Properties predicted by machine learning for materials that may not exist

| Formula | Method | Remark | Unrelaxed work of separation [J/m^2] |
|---|---|---|---|
| largely disordered PtTi/a-HfO$_2$ stack | ML-r2SCAN | a learned potential made the glass | 3.97 |